Hg4 Mg3 S5 Te10 Zn8 in No. 2
functional: ML-r²SCAN
shear modulus of elasticity: 20 GPa

4H-SiC/a-V2O5 interface
functional: ML-r2SCAN with hybrid band edges
remark: a learned potential made the glass; this method failed a lab check
conduction-band offset ΔE_c (barrier for electrons): -0.1 eV